Compound  Space group  Case  Theory  Remark  Donor level (+/0) above Ev [eV]
V7Zn8PO28  P4_2nm  substitutional nitrogen on the oxygen site (N_O)  ML-HSE  further charges may be stable  0.7
K3NbSe4  Pnma  W on Nb's site  ML-HSE  further charges may be stable  1.6